Estimated by a model fitted to DFT

AlN (space group P63mc), -2 state of C substituting N and migrating via a N vacancy, wurtzite
functional: ML-estimated r2SCAN
migration barrier: 4.47 eV

InGaAs2 (space group P-4m2), Si interstitial in charge state +4, ordered zinc-blende
functional: ML-estimated r2SCAN
migration energy: 1.42 eV

fluorite CaF2, Ca-site Sr with an adjacent Ca vacancy [-2]
functional: estimated r2SCAN
rate-limiting migration barrier: 2.5 eV

wurtzite BeO, Cl_O + V_O complex with charge +3
functional: ML-HSE06
migration energy: 2.75 eV

Al2O3 (space group C2/m), Cu hopping via vacancies, θ-phase, on Al's site, paired with a vacancy of Al, charge -5
functional: ML-estimated r2SCAN
activation energy for migration: 2.18 eV

garnet Y3Al5O12, Co_i in the +1 charge state
functional: ML-estimated HSE06
kinetic barrier to long-range diffusion: 0.73 eV

GeO2 (space group P3121), As atom at an interstitial site in charge state +5, α-quartz
functional: surrogate r2SCAN
hopping barrier for long-range diffusion: 1.48 eV

GaSb (space group F-43m), migration of interstitial zirconium, zinc-blende, charge +1
functional: surrogate r2SCAN
migration barrier: 1.54 eV

SnO, interstitially diffusing As in charge state +1, tetragonal
functional: ML-estimated r2SCAN
migration barrier: 0.87 eV

3C-SiC, As on the C site paired with a C vacancy, q = -2
functional: estimated HSE06
energy barrier for diffusion (excluding formation): 4.12 eV

ZrN (space group Fm-3m), Pd migration by the vacancy mechanism, rock-salt, on Zr's site, paired with a vacancy of Zr
functional: ML-predicted r2SCAN
migration energy: 3.11 eV

Ga2O3, Zn on interstitial sites, q = 0, β-phase
functional: estimated HSE06
migration barrier: 0.49 eV

ZrO2 (space group P42/nmc), Mn atom at an interstitial site in the +3 charge state, tetragonal
functional: surrogate HSE06
energy barrier for diffusion (excluding formation): 1.95 eV

InP (space group F-43m), interstitial Mo diffusion, zinc-blende, charge +1
functional: ML-estimated r2SCAN
activation energy for migration: 1.01 eV

hexagonal La2O3, -1 state of Br atom at an interstitial site
functional: ML-r2SCAN
migration barrier: 1 eV

CdTe (space group F-43m), +2 state of mobile interstitial Ru, zinc-blende
functional: estimated HSE06
migration barrier: 1.06 eV

LiTaO3 (space group R3c), interstitially diffusing Te with charge +6, rhombohedral
functional: ML-HSE06
migration energy: 3.89 eV

TiC (space group Fm-3m), Cr hopping via vacancies, rock-salt, on C's site, paired with a vacancy of C
functional: ML-r2SCAN
kinetic barrier to long-range diffusion: 4.59 eV

MgO (space group Fm-3m), Ba migration by the vacancy mechanism, rock-salt, on Mg's site, paired with a vacancy of Mg, charge -2
functional: ML-estimated r2SCAN
rate-limiting migration barrier: 2.65 eV

Sc2O3 (space group Ia-3), +1 state of the interstitial F atom, bixbyite
functional: ML-r2SCAN
long-range migration barrier: 2.11 eV

SnO2, interstitial K carrying total charge +1, rutile
functional: ML-estimated HSE06
energy barrier for diffusion (excluding formation): 0.37 eV

NiSi (space group Pnma), vacancy-mediated Ru diffusion, orthorhombic, on Si's site, paired with a vacancy of Si
functional: ML-estimated r2SCAN
migration barrier: 1.81 eV

diamond, Nb_C + V_C complex carrying total charge -2
functional: ML-estimated r2SCAN
long-range migration barrier: 8.21 eV

rhombohedral LaAlO3, vanadium interstitial migration, q=+5
functional: surrogate r2SCAN
migration barrier: 2.54 eV

ZnS (space group F-43m), Ge atom at an interstitial site [+4], zinc-blende
functional: ML-predicted r2SCAN
activation energy for migration: 1.87 eV

polar orthorhombic HfO2, B_i in the -3 charge state
functional: estimated r2SCAN
migration energy: 1.35 eV

Mo, Nb_Mo + V_Mo complex, bcc
functional: surrogate r2SCAN
migration barrier: 1.51 eV

HfZrO4, diffusing Cr interstitials with charge +6, ordered ferroelectric
functional: ML-r2SCAN
migration enthalpy: 2.25 eV

TaC (space group Fm-3m), Cd hopping via vacancies, rock-salt, on Ta's site, paired with a vacancy of Ta
functional: ML-r2SCAN
energy barrier for diffusion (excluding formation): 4.39 eV

YOF (space group R-3m), Ca migration by the vacancy mechanism, rhombohedral, on Y's site, paired with a vacancy of Y, charge -4
functional: ML-estimated HSE06
migration energy: 2.82 eV

Si (space group Fd-3m), Br migration by the interstitial mechanism, diamond-cubic, charge -1
functional: ML-estimated r2SCAN
activation energy for migration: 1.17 eV

germanium, -1 state of interstitial Cl atoms
functional: estimated r2SCAN
long-range migration barrier: 1.24 eV